Estimates for ideal, clean interfaces

Calculations on the tetragonal zirconium monosulfide (001)/A15 tungsten(100) interface with ML-predicted r2SCAN+rVV10 yield a work of separation of 3.28 J/m².
Calculations on the orthorhombic copper diselenide (101)/tetragonal Bi2OS2(001) interface with ML-predicted r2SCAN+rVV10 (remark: this method failed a lab check: work of separation) yield a work of separation of 0.33 J/m².
With ML-predicted r2SCAN+rVV10, we obtain for the orthorhombic calcium titanate (001)/orthorhombic perovskite NdRhO3(100) interface a work of separation of 2.95 J/m².
Calculations on an aluminum(001) coating on lanthanum hexaboride (111) with ML-predicted r2SCAN+rVV10 (remark: this method has passed no lab check, and failed one on pairs that react) yield a work of separation of 1.43 J/m².